A fitted model's guesses for known or invented materials.

Calculations on ML WS2 with an a-La0.7Si0.3O1.65 overlayer with ML-r²SCAN with hybrid band edges (remark: a learned potential made the glass; this method failed a lab check) yield an electron barrier of 3.35 eV. Calculations on F-43m ZnSe(110) deposited on P-62m SrP(10-10) with ML-r²SCAN+rVV10 with HSE06 band edges yield a valence offset (film less substrate) of -1.29 eV. Calculations on ZnIn2O4 (Imma) (at 300 K) with ML-DFT-r2SCAN yield an isotopically pure lattice thermal conductivity of 13.3 W/(m K). Calculations on a dilute solid solution of zinc in A15 tungsten with ML-DFT-r2SCAN yield a heat of solution from its element of 0.99 eV. With ML-DFT-r2SCAN, we obtain for the magnesium scandium bismuth oxide MgScBiO4 (Fd-3m) (300 K) an isotopically pure lattice thermal conductivity of 5.4 W/(m K). With ML-DFT-r2SCAN, we obtain for the V-Au-Zn compound V3Au4Zn2 (Imm2) an estimated band gap of 0.00 eV. Calculations on the radium plutonium indium nitride Ra8PuIn6N13 (Pccn) with ML-DFT-r2SCAN yield a mean lattice thermal conductivity with one isotope of each element at 300 K by the Boltzmann equation in r2SCAN of 1.19 W/(m K). Calculations on amorphous 68.4SiO2·22.4B2O3·9.2Y2O3 with ML-r²SCAN+rVV10 (remark: a learned potential made the glass) yield a density of 2.61 g/cm³. Calculations on amorphous Li12Sb12Se72S4 with ML-DFT-r2SCAN (remark: a learned potential made the glass) yield a static dielectric constant of 14.0. With ML-DFT-r2SCAN, we obtain for the (116) surface of Sr2Al2Ga2Co9Pd3 (I4/mmm) a surface energy of 1.34 J/m2. Calculations on Cs5ClF4 (C2/m) with ML-r²SCAN+rVV10 yield a mean electron mass of 0.47 m_e. Calculations on Ni at the Sn position (NiSn) in stannous fluoride (SnF2) (P-3m1) with an ML model of the study of a defect (r²SCAN+rVV10, against HSE06's band edges, with one trapped carrier's self-interaction removed) (remark: further charges may be stable) yield a defect's formation energy in mid-gap, under the growth that favours it of 1.12 eV. Calculations on CuSrMn3O8 (C2/m) with ML-r²SCAN+U yield a mean electron mass of 3.8 m_e. Calculations on the palladium potassium fluoride PdKF4 (C2/c) with ML-DFT-r2SCAN yield an estimated band gap of 0.91 eV. Calculations on amorphous SiO2/HfO2 with an oxide layer of 75% Ho and 25% Bi with ML-DFT-r2SCAN (remark: a learned potential made the glass; this method failed a lab check; the HfO2 is largely crystalline) yield a threshold shift of -0.487 V. Calculations on Pm-3m ScPd3(100) on Pnma GeS(001) with ML-r²SCAN+rVV10 (remark: this method failed a lab check) yield a work of separation of 1.91 J/m². With ML-r²SCAN with HSE06 band edges, we obtain for vanadium at the Bi position in K-Hg-Bi compound K4HgBi2 (R-3m) (in the growth regime where the defect forms most readily) (remark: further charges may be stable) a formation energy with Fermi level in mid gap of 2.76 eV. Calculations on Ag2PO4 (P21/m) with ML-DFT-r2SCAN yield a bulk modulus of 64 GPa. Calculations on Am5Si2Sn (I4/mcm) with ML-DFT-r2SCAN yield a plasma frequency of 1.59 eV. With ML-DFT-r2SCAN, we obtain for a neutral O vacancy (VO) in copper molybdate (CuMoO4) (I41md) (O-rich) a defect formation energy of 2.10 eV. With an ML model of the study of adsorption in HSE06+D4 (starting from r²SCAN's structures), we obtain for the (112) surface of La-Fe compound LaFe3 (Pnma) an adsorption energy of H by HSE06+D4 of -0.92 eV. Calculations on Im-3m V(100) with a R-3c Ga2O3(0001) overlayer, lattice match 2 with ML-r²SCAN+rVV10 (remark: this method failed a lab check) yield a work of separation of 3.13 J/m². With ML-r²SCANh, we obtain for the magnesium niobium oxide MgNb6O16 (I-4m2) (remark: without LO-TO splitting) a top optical phonon of 925 cm-1. Calculations on the (0001) surface of bismuth selenide Bi5Se8 (R-3m) with ML-r²SCAN+rVV10 yield a surface energy of 0.14 J/m2. Calculations on the strontium osmium hydride Sr2OsH6 (P2) with ML-DFT-r2SCAN yield an energy of formation of -0.62 eV/atom. With ML-DFT-r2SCAN, we obtain for amorphous Ta20As46Se34 (remark: a learned potential made the glass) a static dielectric constant of 16.0. With ML-DFT-r2SCAN, we obtain for YInTeO6 (P-31c) an energy of formation of -2.14 eV/atom. Calculations on the (10-1) surface of Si6O3N6 (P21) with ML-r²SCAN+rVV10 yield a surface energy of 2.44 J/m2. With ML-DFT-r2SCAN, we obtain for crystalline Ti3TaN4 on amorphous SiO2 (remark: a learned potential made the glass) a unrelaxed work of separation of 0.81 J/m². With ML-DFT-r2SCAN, we obtain for amorphous SiO2/HfO2 with an oxide layer of 50% Tb and 50% Ge (remark: a learned potential made the glass; this method failed a lab check; the HfO2 is largely crystalline) a threshold shift of -0.211 V. With ML-r²SCAN with hybrid band edges, we obtain for Si with an a-Zr0.8Ta0.2O2.1 overlayer (remark: a learned potential made the glass; this method failed a lab check) an electron barrier of 0.97 eV. Calculations on the Hf-Rh-Pt-Ga compound HfRhPtGa (I-4m2) with ML-DFT-r2SCAN yield a plasma frequency of 2.26 eV.